SrY2Si3O10 in P-1 by ML-r²SCAN+rVV10 → shear modulus 53 GPa
Ba3PdAl10O20 in C2/m by ML-HSE06 → predicted band gap 3.81 eV